# Predictions of a model fitted to DFT for materials that may not exist

| Crystal | Symmetry | Case | Functional | Remark | Result |
|---|---|---|---|---|---|
| Ga1 Ni2 Tb6 | Immm, orthorhombic | (100) surface plane | ML-r2SCAN meta-GGA | - | tensile surface stress averaged over directions 0.7 N/m |
| Pt5AlSb | P4/mmm | - | ML-r2SCAN meta-GGA | - | absorption of a small sphere in water (700 to 1350 nm) 2.2 μm²/μm³ |
| Ag1 Au2 Mg3 Y3 | P-62m, hexagonal | - | ML-r2SCAN meta-GGA | probably metallic, and in good metals electrons carry most of the heat | minimum lattice thermal conductivity 0.54 W/(m K) |
| K2ReCl6 | C2/m | - | ML-r2SCAN+U+rVV10 and HSE06 | - | strongest infrared line 329 cm-1 |
| Sr6ZnSc2 | P-62m | - | ML-r2SCAN+rVV10 | - | density 3.0 g/cm³ |
| ZnBe2Se2S | Imm2 | - | ML-r2SCAN + SOC | - | valence spin splitting 0.0 meV |
| cubic NiAl(110) deposited on hexagonal MoSe2(0001) | - | - | ML-r2SCAN+rVV10 | - | shortest distance across 2.5 Å |
| Ag1 Ca12 Ga12 Rh4 Zn7 | Cm, monoclinic | - | ML-r2SCAN meta-GGA | - | least unscreened plasma energy over polarisations 2.1 eV |
| MgSe/GaAs0.375Sb0.625 on In0.625Al0.375As(001) | - | - | ML-HSE06 + SOC | - | estimated first layer's gap 3.6 eV |
| Fe1 Ir4 Zr3 | R-3m, rhombohedral | - | ML-r2SCAN meta-GGA | - | resistivity times mean free path along best axis 14 ×10⁻¹⁶ Ω m² |
| La3Zn2In2 | C2/m | - | ML-r2SCAN meta-GGA | - | unscreened plasma energy of free electrons 2.7 eV |
| amorphous H0.55B0.21N0.18Si0.06 (1.727 g/cm3) | - | - | ML-r2SCAN+rVV10 | a learned potential made the glass; the potential biases the coordination | mean coordination 4 |
| ordered Hf0.5Ti0.5O2 | I4_1md, tetragonal | (100) surface plane, from the bulk band edges | ML-HSE06 hybrid DFT | - | electron affinity 4.4 eV |
| Ca1 Pd5 Si2 Sr1 | P4/mmm, tetragonal | - | ML-r2SCAN meta-GGA | - | density 7.2 g/cm³ |
| In1 P1 Y2 | Fm-3m, cubic | - | ML-r2SCAN meta-GGA | - | absorption of a small sphere in water (700 to 1350 nm) 8.4 μm²/μm³ |
| La1 Mn6 Si4 | Pmmm, orthorhombic | - | ML-r2SCAN meta-GGA | - | elastic constant (C13) 40 GPa |
| Ba3 Nb2 Ni1 S9 | P-3m1, trigonal | 300 K | ML-r2SCAN+U | - | median lifetime (heat carriers) 5 ps |
| Cr4 Hf1 Mo1 | F-43m, cubic | - | ML-r2SCAN meta-GGA | - | interband ε2 (0.5 eV) 48 |
| Al3 Na2 Si1 | Pmm2, orthorhombic | - | ML-r2SCAN meta-GGA | - | interband ε2 (1.5 eV) 14 |
| Al1 Sr1 Zn1 | P4/nmm, tetragonal | - | ML-r2SCAN meta-GGA | - | elastic constant (C66) 29 GPa |
| Al3 Ir4 La2 Mg1 | P-4m2, tetragonal | - | ML-r2SCAN meta-GGA | - | elastic constant (C12) 95 GPa |
| Br3 F2 Sb1 | I-4, tetragonal | - | ML-r2SCAN+rVV10 shifted to the HSE06 gap | - | refractive index at 589 nm (along c) 1.9 |
| Ce8 Ge1 S3 Te4 | R-3m, rhombohedral | - | ML-r2SCAN meta-GGA | - | interband ε2 (1 eV) 16 |
| ScCrNi4 | F-43m | - | ML-r2SCAN meta-GGA | - | interband ε2 (1.5 eV) 34 |
| Mg2 P2 Sc1 | P-3m1, trigonal | - | ML-r2SCAN+rVV10 | - | daylight through a 10 nm film 60 % |
| Ga8 Hf1 Mn4 | I4/mmm, tetragonal | (310) surface plane | ML-r2SCAN meta-GGA | - | tensile surface stress averaged over directions 1.5 N/m |
| P3 Sb4 Sm3 | I-43d, cubic | 300 K | ML-r2SCAN meta-GGA | - | median free path (heat carriers) 34 nm |
| Bi1 K1 O8 S2 | P-4b2, tetragonal | - | ML-r2SCAN meta-GGA | - | density 4.2 g/cm³ |
| Ni1 Se6 Ta2 | C2/m, monoclinic | - | ML-r2SCAN+rVV10 | - | interband ε2 (3 eV) 9 |
| K5Mo4SbO16 | C2/c | at 300 K | ML-r2SCAN meta-GGA | - | frequency below which heat is carried (90%) 230 cm-1 |
| K1 Sc1 Se2 | R-3m, rhombohedral | - | ML-r2SCAN + SOC | - | conduction spin splitting coefficient α 0.000 eV Å |
| ordered Ga0.25Al1.75O3 | R-3, rhombohedral | Cd_i | ML-r2SCAN, against HSE06's band edges | - | defect's deepest level, from the nearer band edge 2.1 eV |